Surrogate-model predictions for possibly hypothetical materials.

ML-r2SCAN with hybrid band edges gives a-B2Ge2O7 deposited on 1L MoS2 (remark: a learned potential made the glass; this method failed a lab check) an electron barrier of 2.01 eV.

ML-r²SCAN predicts that ZrAgSb (No. 194) has a formation energy of -0.29 eV per atom.

ML-r²SCAN gives In6Ga4Te3PtRh (No. 123) an estimated band gap of 0.00 eV.

ML-r2SCAN with HSE06 band edges predicts that Li on Mg's site in Mg4P6N12S (I-43m) (in the growth that favours it most) (remark: further charges may be stable) has a formation energy with Fermi level in mid gap of 0.11 eV.

ML-r²SCAN predicts that BaTeF6 (Fdd2) has an electronic permittivity by r2SCAN of 2.41.

ML-HSE gives ordered RbMg0.4Zn0.6AsS3 (No. 63) an estimated band gap of 3.09 eV.

ML-r²SCAN gives HfZrNiCu (Amm2) a formation energy of -0.30 eV per atom.

ML-r2SCAN+rVV10 gives monolayer PtSe2 on TiSe2 a unrelaxed work of separation of 0.28 J/m².